Estimated by a model fitted to DFT

[ML-r²SCAN+rVV10] C2/m Pt3Si(10-1) on Pm-3m Pd3Sn(110): work of separation = 3.17 J/m²